# A fitted model's guesses for known or invented materials (not calculations)

Au(111) on ZrSi(111) (FeB structure); ML-r2SCAN+rVV10 (remark: this method failed a lab check); work of separation: 2.6 J/m²
tetragonal Cu2MgS4Zr (space group I-4, tetragonal), Bi replacing S (BiS), in the growth regime where the defect forms most readily; ML-r2SCAN with HSE06 band edges (remark: further charges may be stable); formation energy with Fermi level in mid gap: 2.7 eV